# Predictions of a model fitted to DFT for known or invented materials

Ge–As–Se glass (4 at.% Ge, 39 at.% As and 57 at.% Se) was studied in ML-r2SCAN+D3 (remark: a learned potential made the glass), where its predicted Eg excluding tail states equals 1.71 eV.

Within ML-r2SCAN meta-GGA, amorphous La57Y43 oxynitride with 69% N (remark: a learned potential made the glass) is found to have an εs of 26.1.

Within ML-r2SCAN meta-GGA, Mn5C4O2(001) in C2/m is found to have a surface energy γ of 0.72 J/m^2.

the β-Al0.25In0.25Ga1.5O3/β-(InxGa1−x)2O3 (x = 0.25) heterojunction, strained to β-Al0.5Ga1.5O3 (010) was studied in an ML model of a dielectric-dependent hybrid + spin-orbit coupling (remark: this method failed a lab check), where its ΔEc (β-In0.5Ga1.5O3 relative to β-Al0.25In0.25Ga1.5O3) equals -0.52 eV.

Si-Ti-O-N glass (cation ratio Si:Ti = 81:19, N/(N+O) = 0.4) was studied in an ML model of a learned potential, where its mass density equals 2.83 g/cm^3.

Within ML-r2SCAN+rVV10, HfSrOx glass (Hf:Sr = 66:34) (remark: a learned potential made the glass) is found to have a formation energy per atom (E_form) of -3.63 eV/atom.

The (110) facet of lithium calcium tin telluride (Li2CaSnTe4) in I-4 was studied in an ML model of the study of adsorption in HSE06+D4 (starting from r2SCAN's structures), where its HSE06-D4 adsorption energy of CO equals -0.50 eV.

The (102) surface of Ga4GeSb2S in I-42m was studied in ML-r2SCAN+rVV10, where its ionization energy equals 4.93 eV.

WNb3 intermetallic in P-6m2 was studied in ML-r2SCAN meta-GGA, where its ρ(300 K) equals 13.6 uOhm cm.

Within ML-r2SCAN meta-GGA, the point defect V_{La}^0 in LaPrMgCa intermetallic in F-43m (La-rich growth conditions) is found to have a formation energy of 1.40 eV.

cubic LaPt2(100) on top of ilmenite-type CaSnO3(0001) was studied in ML-r2SCAN+rVV10 with HSE06 band edges (remark: this method failed a lab check), where its ΦBn equals -0.08 eV.

Within ML-r2SCAN+rVV10 on a learned potential's paths, migration of the chlorine vacancy in EuOCl in I4/mmm (path: the easiest) is found to have a migration energy ΔEm of 0.56 eV.